ML estimates for possibly hypothetical materials.

With ML-r2SCAN+rVV10, we obtain for B25.9Si13.4O51N9.7 glass (remark: a learned potential made the glass) a tensile modulus of 48.9 GPa.
With ML-r2SCAN+rVV10, we obtain for amorphous Ti80Pb14Bi6 oxide (remark: a learned potential made the glass) a tensile modulus of 96 GPa.
Calculations on glassy Fe-Nb-Si (11 at.% Nb and 10 at.% Si, balance Fe) with ML-DFT (r2SCAN) (remark: a learned potential made the glass; the modulus is about 15% above a fully relaxed glass's) yield a tensile modulus of 148 GPa.
With ML-r2SCAN+rVV10, we obtain for As-Te-Si-Sb glass (26 at.% Te, 13 at.% Si and 13 at.% Sb, balance As) (remark: a learned potential made the glass) a tensile modulus of 25.8 GPa.